Wherever a method is named below, the value is a machine-learned estimate of what it would give, not a calculation or measurement. Some random noise has been added.

As for the Zn(0001)/antifluorite-type Li2O(110) junction incorporating 5.9e14 atoms/cm² of F (remark: this method failed a lab check: a work of adhesion's change between two substrates), the work of separation with ML-r2SCAN+rVV10 comes out at 1.6 J/m2.
The pair stabilization energy (energy saved by combining two neutral defects into a neutral complex) obtained with ML-HSE06 for LaAlO3 (R-3c) containing substitutional Si on the O site and an extra Al atom between lattice sites as nearest neighbours is 4.7 eV.
ML-HSE06 defect-pair binding energy (all species neutral, positive for attraction) for Ge (Fd-3m) containing Ag on the Ge sublattice and the La-on-Ge substitution as nearest neighbours: 1.7 eV.
With the ML-r2SCAN functional, the relaxed separation energy per unit area for polar orthorhombic hafnia-type ZrO2(100) covered first with 0.13 ML of C and then with Ni(111) (remark: not checked against measurements) works out to 1.22 J/m².
Estimated binding energy for monolayer MoTe2 containing the Te monovacancy and an adsorbed Cu atom as nearest neighbours (remark: all defects neutral) (ML-HSE06): about 2.1 eV.
ML-r2SCAN | an interstitial Co atom in the interfacial region of Pd2Ge/SiGe(001) (remark: an idealized interface) | segregation energy | about -1.80 eV
